K0.5Ag0.5Nb0.75Sb0.25O3–LaGaO3 heterointerface (substrate: SrSnO3(001)) by an ML model of a dielectric-dependent hybrid + SOC (remark: this method failed a lab check) => valence band discontinuity ΔEv (positive if higher in K0.5Ag0.5Nb0.75Sb0.25O3) 0.2 eV
β-Ga2O3–β-AlGaO3 heterointerface (substrate: β-Al1.25Ga0.75O3(−201)) by an ML model of a dielectric-dependent hybrid + SOC (remark: this method failed a lab check) => valence band discontinuity ΔEv (positive if higher in β-Ga2O3) 0.2 eV
Ba0.5Sr0.5Zr0.25Ge0.75O3–Bi0.5La0.5ScO3 heterointerface (substrate: SrTiO3(001)) by an ML model of a dielectric-dependent hybrid + SOC (remark: this method failed a lab check) => valence band discontinuity ΔEv (positive if higher in Ba0.5Sr0.5Zr0.25Ge0.75O3) -1.2 eV
SrHfO3/NaTa0.25Sb0.75O3 on CaZr0.5Ge0.5O3(001) by an ML model of a dielectric-dependent hybrid + SOC (remark: this method failed a lab check) => valence band discontinuity ΔEv (positive if higher in SrHfO3) 0.5 eV
β-AlGa0.75In0.25O3–β-Ga2O3 heterointerface (substrate: β-Al1.5In0.25Ga0.25O3(−201)) by an ML model of a dielectric-dependent hybrid + SOC (remark: this method failed a lab check) => valence band discontinuity ΔEv (positive if higher in β-AlIn0.25Ga0.75O3) 0.0 eV
SrHf0.75Zr0.25O3–SrSnO3 heterointerface (substrate: BaSnO3(001)) by an ML model of a dielectric-dependent hybrid + SOC (remark: this method failed a lab check) => valence band discontinuity ΔEv (positive if higher in SrZr0.25Hf0.75O3) 0.1 eV
SrGe0.75Ti0.25O3–SrTiO3 heterointerface (substrate: La0.5Bi0.5Ga0.75Sc0.25O3(001)) by an ML model of a dielectric-dependent hybrid + SOC (remark: this method failed a lab check) => valence band discontinuity ΔEv (positive if higher in SrTi0.25Ge0.75O3) -0.1 eV
Ag0.5K0.5TaO3–NaSbO3 heterointerface (substrate: LaAlO3(001)) by an ML model of a dielectric-dependent hybrid + SOC (remark: this method failed a lab check) => valence band discontinuity ΔEv (positive if higher in K0.5Ag0.5TaO3) 1.5 eV
β-Ga2O3–β-Ga0.75Al1.25O3 heterointerface (substrate: β-Al0.75Ga1.25O3(001)) by an ML model of a dielectric-dependent hybrid + SOC (remark: this method failed a lab check) => valence band discontinuity ΔEv (positive if higher in β-Ga2O3) 0.2 eV
β-Ga1.75In0.25O3–β-Ga1.25Al0.75O3 heterointerface (substrate: β-In0.5Ga1.5O3(001)) by an ML model of a dielectric-dependent hybrid + SOC (remark: this method failed a lab check) => valence band discontinuity ΔEv (positive if higher in β-In0.25Ga1.75O3) 0.0 eV
BaZrO3/LaInO3 on K0.5Ag0.5NbO3(001) by an ML model of a dielectric-dependent hybrid + SOC (remark: this method failed a lab check) => valence band discontinuity ΔEv (positive if higher in BaZrO3) -0.5 eV
β-Ga1.25Al0.75O3–β-Ga0.5Al1.5O3 heterointerface (substrate: β-In0.5Ga1.5O3(001)) by an ML model of a dielectric-dependent hybrid + SOC (remark: this method failed a lab check) => valence band discontinuity ΔEv (positive if higher in β-Al0.75Ga1.25O3) 0.3 eV